Rough figures, taken from calculations and perturbed at random.

Turning to Al on Sn's site next to a vacancy of O in rutile SnO2 (P42/mnm), the approximate HSE06 binding energy of the complex (neutral defects, isolated defects minus complex) amounts to about 2.68 eV.
At the approximate r2SCAN+rVV10 with HSE06 band edges level, the p-type SBH for a TaN(11-20) [P-62m]/As<sub>2</sub>O<sub>5</sub>(100) [P2<sub>1</sub>2<sub>1</sub>2<sub>1</sub>] stack (remark: this method failed a lab check: a barrier's change between two metals on one substrate) is about 4.31 eV.
Density functional theory with approximate r²SCAN puts the band offset shift (Si<sub>0.5</sub>Ge<sub>0.5</sub> − Si) for interstitial O at the Si<sub>0.5</sub>Ge<sub>0.5</sub>/Si(110) interface (1.19×10¹⁴ cm⁻²) (remark: the alloy is an ordered stand-in) at about 0.00 eV.
Within approximate r2SCAN+rVV10 with HSE06 band edges, the conduction band offset (AlP relative to AlF<sub>3</sub>) for AlP(110) [F-43m] deposited on AlF<sub>3</sub>(10-14) [R-3c] comes to -2.6 eV.
The approximate HSE06 number for the bulk-to-interface segregation energy ΔE<sub>seg</sub> (GaP bulk reference) of interstitial Na at the GaP/Si(001) interface (1.69×10¹⁴ cm⁻²) is about -0.2 eV.
In the case of V3Pd on AlGaAs2(001) (remark: this method failed its lab check), the p-type SBH from approximate r2SCAN with HSE06 band edges is about 1.18 eV.
Approximate r²SCAN (2-/-) charge transition level above the VBM for the Y<sub>Al</sub>–V<sub>N</sub> center in aluminum nitride AlN: about 4.4 eV.
The approximate r2SCAN+rVV10 with HSE06 band edges result for the valence band offset (SnO relative to NbRuSb) of SnO(001) [P4/nmm] deposited on NbRuSb(100) [F-43m] is 0.5 eV.
The approximate r²SCAN number for the (-/+) charge transition level above the VBM of Ga on Zn's site next to interstitial O in InGaZnO4 (P2/m, an ordered alloy) is about 0.49 eV.
The approximate r²SCAN result for the lowest obtained energy ΔE<sub>min</sub> at 3.86 Å defect spacing and charge 0, measured from the closest-pair configuration of the N<sub>O</sub>–Si<sub>Al</sub> center in α-Al<sub>2</sub>O<sub>3</sub> (R-3c) is about 0.72 eV.
In the approximate r²SCAN description of In<sub>0.25</sub>Ga<sub>0.75</sub>As on GaAs(001) with Cu incorporated interstitially at the interface (1.56×10¹⁴ cm⁻²), the energy difference, bulk interstitial in GaAs minus principal interface site is 0.2 eV.
Approximate HSE06 predicts the (0/+) charge transition level above the VBM for the F<sub>O</sub>–V<sub>Ga</sub> center in beta-Ga<sub>2</sub>O<sub>3</sub> (C2/m) to be about 0.49 eV.
Evaluating the (+/2+) charge transition level above the VBM for the C<sub>Ga</sub>–Sc<sub>Ga</sub> center in gallium nitride GaN with approximate r²SCAN gives about -0.3 eV.
